compound  space group  case  theory  ionization energy [eV]
Ga4Zr3O12(100)  C2/m, monoclinic  from the bulk band edges  ML-DFT-r2SCAN  7.34
Na2Ca2Hf5Ta2O18(010)  C2/c, monoclinic  from the bulk band edges  ML-DFT-HSE06  7.43
ScRuNOF6  Ima2  (101) surface, from the bulk band edges  ML-DFT-r2SCAN  7.77
Sb2S3  R-3m  (01-18) surface, from the bulk band edges  ML-DFT-HSE06  5.08
Ga4SnP2Se(001)  I-42m, tetragonal  from the bulk band edges  ML-r2SCAN+rVV10  4.86
Mg5Ge2SbAs2P3(101)  I212121, orthorhombic  from the bulk band edges  ML-DFT-HSE06  4.92
Mg3(PO4)2(010)  C2/c, monoclinic  from the bulk band edges  ML-DFT-r2SCAN  6.96
AgC6HO4Cl2·2H2O(100)  P21/c, monoclinic  from the bulk band edges  ML-DFT-HSE06  6.46
SrBi2O4  C2/c  (110) surface, from the bulk band edges  ML-DFT-HSE06  5.56
Ca3Si8P14(10-1)  P21/c, monoclinic  from the bulk band edges  ML-DFT-HSE06  4.94
CrSbO4  P21212  (101) surface, from the bulk band edges  ML-DFT-HSE06  7.49
RuSbTe(100)  P21/c, monoclinic  from the bulk band edges  ML-DFT-HSE06  5.18
ordered CdTe0.5S0.5(110)  I-42d, tetragonal  from the bulk band edges  ML-r2SCAN+rVV10  5.80
AgPtPO4(011)  P-1, triclinic  from the bulk band edges  ML-r2SCAN+U  6.26
LaNaO2(11-20)  R-3m, rhombohedral  from the bulk band edges  ML-DFT-HSE06  4.79
BaAcScZrO6(40-1)  Cm, monoclinic  from the bulk band edges  ML-DFT-HSE06  6.38